A fitted model's guesses for real and hypothetical materials (not calculations)

When amorphous Nb35Bi32Ti33 oxide is calculated with ML-r²SCAN+rVV10 (remark: a learned potential made the glass), the Young's modulus (Y) is 76 GPa.

When Te18As2Ir3Pd4 (P-4m2) is calculated with ML-r²SCAN+rVV10, the elastic shear modulus is 29.9 GPa.

We ran ML-r2SCAN on the 6H-SiC (0001)–MoIr interface and found that its interfacial energy σ is 1.22 J/m².

We ran an ML model of a dielectric-dependent hybrid with spin–orbit coupling on the NaSbO₃–BaTiO₃ heterointerface, coherently strained to (001)-oriented BaSn₀.₂₅Ti₀.₇₅O₃ (remark: this method failed a lab check) and found that its CBM of BaTiO₃ relative to NaSbO₃ is 1.24 eV.

When Zn in Rh at 500 K is calculated with ML-r2SCAN, the GB segregation free energy is -0.24 eV.

We ran ML-r2SCAN on Ti3Co on amorphous ZrO2 (remark: a learned potential made the glass) and found that its unrelaxed interfacial separation energy per unit area is 4.21 J/m².

We ran ML-r2SCAN on the (100) surface of Lu3F2Se (F-43m) and found that its E_vac − EF is 2.94 eV.

When a Ho substitutional on Na in NaFr₂As (No. 194) is calculated with ML-HSE06 (remark: further charges may be stable; 4f levels left out), the charge-state transition level (0/-) referenced to the VBM is 0.96 eV.

We ran ML-r²SCAN+rVV10 with HSE06 band edges on P63/mmc Dy(10-11) on R-3m RbErO2(10-14) (remark: this method failed a lab check; 4f levels left out) and found that its electron Schottky barrier is 0.59 eV.

We ran ML-r2SCAN on GaLa₂C₄(111) (No. 127) and found that its surface energy γ is 0.83 J/m².

We ran ML-r2SCAN on In₂Co₃CuZr₂(113) (No. 115) and found that its surface energy γ is 1.92 J/m².

When HgNa₂Cs₃F₉ (No. 164) is calculated with ML-r2SCAN, the formation energy from the elements is -2.38 eV atom⁻¹.